{"compound": "monoclinic bismuth rhodium selenide (BiRh₂Se₃)", "space_group": "P2₁", "system": "(101) surface", "method": "ML-BEEF-vdW, on RPBE's structures", "C adsorption energy (BEEF-vdW) [eV]": 3.59}
{"compound": "rhombohedral MgGe(SO₄)₃", "space_group": "R3c", "method": "ML-r2SCAN", "remark": "without LO-TO splitting", "maximum zone-center phonon frequency (no LO-TO splitting) [cm^-1]": 1376}